According to ML-DFT-r2SCAN, O3AuSi8 (R-3, rhombohedral) has a Drude plasma frequency of 2.17 eV.

According to ML-DFT-r2SCAN, V3Cr2Pd (P4/mmm) has a Drude plasma frequency of 3.44 eV.

At the ML-DFT-r2SCAN level, CaRuZn (Imma) shows a Drude plasma frequency of 4.44 eV.

According to ML-DFT-r2SCAN, Ca2Pt3Zn (Pmm2, orthorhombic) has a Drude plasma frequency of 4.47 eV.

According to ML-DFT-r2SCAN, Sc6NiIn2 (P-62m, hexagonal) has a Drude plasma frequency of 2.85 eV.

According to ML-r²SCAN, from the Fermi surface, NiRuSi4 (P4/mmm, tetragonal) has a mean intraband plasma frequency of 5.34 eV.

At the ML-DFT-r2SCAN level, TaW23 (Pm-3n) shows a Drude plasma frequency of 4.99 eV.

At the ML-DFT-r2SCAN level, Ba3Zn4In2Ni12 (P-3m1, trigonal) shows a Drude plasma frequency of 2.75 eV.

At the ML-DFT-r2SCAN level, AlIrO4 (Pc, monoclinic) shows a Drude plasma frequency of 0.52 eV.

At the ML-DFT-r2SCAN level, Ag6In3Se2 (P-1, triclinic) shows a Drude plasma frequency of 3.59 eV.

At the ML-DFT-r2SCAN level, TiRhAu4 (Cm) shows a Drude plasma frequency of 3.46 eV.

According to ML-DFT-r2SCAN, RuSbO4 (I41md) has a Drude plasma frequency of 0.71 eV.

According to ML-r²SCAN+rVV10, TaNiAs (Pnma, orthorhombic) has a Drude plasma frequency of 2.06 eV.

According to ML-DFT-r2SCAN, Co2CuAg2Ir2Pd (Cmmm, orthorhombic) has a Drude plasma frequency of 4.70 eV.

At the ML-DFT-r2SCAN level, Y5In15Ir20Os2 (P63/mmc) shows a Drude plasma frequency of 2.53 eV.

According to ML-DFT-r2SCAN, TaNi6Pt (P-6m2) has a Drude plasma frequency of 2.92 eV.

At the ML-r²SCAN+rVV10 level, Tl4Bi2AsN (Imm2, orthorhombic) shows a Drude plasma frequency of 2.34 eV.

At the ML-DFT-r2SCAN level, Mg3Zn2Ga2 (P-3) shows a Drude plasma frequency of 6.07 eV.

At the ML-DFT-r2SCAN level, MgPtIn (I4mm) shows a Drude plasma frequency of 6.65 eV.

At the ML-DFT-r2SCAN level, SrCuPb (P6_3/mmc, hexagonal) shows a Drude plasma frequency of 4.09 eV.

According to ML-r²SCAN+rVV10, Ba3Ca3Mg2Zn2As8 (P31m, trigonal) has a Drude plasma frequency of 1.89 eV.

According to ML-DFT-r2SCAN, Zr8ZnSb2 (C2/m) has a Drude plasma frequency of 2.20 eV.

According to ML-DFT-r2SCAN, Mn2Ni2GaAs (P2_1/m, monoclinic) has a Drude plasma frequency of 2.72 eV.

At the ML-DFT-r2SCAN level, Ag22Sn2Pt23Rh28 (Pmmm, orthorhombic) shows a Drude plasma frequency of 3.84 eV.